Estimated by a model fitted to DFT

Within ML-estimated r2SCAN, Lu on interstitial sites [+3] in SiC in P63mc (4H) is found to have a long-range migration barrier of 2.48 eV.